Estimates, from a fitted model

# ML-estimated elastic constant C12 [gigapascals]; ML-estimated enthalpy of formation [eV/atom]; ML-estimated bulk modulus B [gigapascals]; ML-estimated coefficient of thermal conductivity [W m⁻¹ K⁻¹]; ML-estimated volume per atom [Å³]
NdAl3Cd2O8 is 109 -2.9 153 2.7 12.1
Cu0.98Au0.02 is 123 -0.01 142 340 11.9
Al0.16Hg0.64Co6.32W0.88 is 149 0.05 196 17 12.2
Co0.06Au0.94 is 150 0.06 172 100 16.6
CeNi2O2C is 103 -1.6 149 3.7 12.2
Be0.12Zn0.88O is 119 -1.9 148 11 11.4
Ti1.05Ni0.95 is 137 -0.32 144 16 13.8
Mn1.7Zn0.3Se is 36.9 -0.48 62 2.8 17.8
Bi2.51Au1.49 is 59 -0.03 67 13 26
AlIrF6 is 8.5 -2.6 47.7 4.7 11.4
AgF5 is 16.3 -0.72 15.3 1.8 13.9
TbBrO4 (I41/amd) is 27.2 -1.5 67 2.4 15.1
GdRh3 (#194) is 126 -0.52 155 18 16.8
Fe0.2Cr0.8 is 107 0.09 199 10 12.0
Mn0.3Cr0.7IO3 is 40.9 -1.3 55 2.1 15.1
Mo0.7V0.3 is 153 -0.10 236 120 15.0
TiW2O8 is 74 -2.5 79 3.7 16.6
TiVMo is 137 -0.11 175 24 15.5
HfNbRhO6 is 186 -2.6 204 4.5 11.4
CdLiF3 is 48.1 -2.7 69 2.6 11.7
MgClF is 37.8 -3.0 49.7 5.9 16.2
AlV0.02P0.98O4 is 8.0 -3.0 28.8 4.1 13.2
GeMo5O2 is 168 -0.65 242 12 13.4
Cs6OBr4 is 8.7 -1.8 14.8 0.48 42
ErMgCu (#189) is 41.0 -0.22 61 20 21
Nb0.29As0.71 is 63 -0.52 132 8 18.1
TiSeO is 63 -2.2 51 4.2 17.2
Ge2Sb6Te7S4 is 21.4 -0.21 38.8 0.62 28
CoGe2 is 77 -0.14 143 33 14.4
PbMg0.53Nb0.47O3 is 83 -2.2 114 1.6 13.0
ZnF is 56 -1.9 60 5.6 13.8
Cl6Se is 5.1 -0.31 8.6 1.3 28